Estimates, from a fitted model

Each compound, then its ML-estimated heat of formation [eV/at.]
intermetallic MnCr3 | 0.00
Tb3Te4 (terbium telluride) | -1.62
Sr3Ti2Ga8O19 (strontium titanium gallium oxide) | -2.66
intermetallic SrIr5 | -0.08
intermetallic ZrSc | -0.12
Sc3Si | -0.62
AlV(MoO4)2 | -2.40
HPd3 | -0.09
Cs2PdBr4 (cesium palladium bromide) | -1.44
intermetallic ScCu3 | -0.22
intermetallic Fe7W6 | 0.02
ZnCl2O4 | -0.42
intermetallic Lu5Ga3 | -0.60
CoB2 (cobalt boride) | -0.19
intermetallic PrNi2Sn | -0.54
LiMnN (lithium manganese nitride) | -0.58
CaTb6O10 (calcium terbium oxide) | -3.79
Sr2(S2O5)(SO3) | -2.19
Na2CuO2 (sodium copper oxide) | -1.35
TlAg4BiS4 (thallium silver bismuth sulfide) | -0.22
NiCu2BaS4 (nickel copper barium sulfide) | -0.86
Na4Ni23 | 0.02
Cs2KCeCl6 (cesium potassium cerium chloride) | -2.48
K2ZnCs4O4 (potassium zinc cesium oxide) | -1.42
Rb0.96Na0.04LaS2 | -2.14
NaCdF3 (sodium cadmium fluoride) | -2.62
As3Y4 | -1.47
TbBrO | -3.27
orthorhombic Li2O3 (lithium oxide) (Cmc2_1) | -1.23
MgBi9Sb3Cl2O25 | -1.32
Zr3ZnTe6S | -1.04
Ni2H11 | 0.15